Machine-learning estimates for known or invented materials (not calculations):

## O$_{9}$P$_{2}$Sb$_{2}$Tl$_{2}$ (#18), (001) facet
ML-r2SCAN results
surface formation energy: 0.15 J m⁻²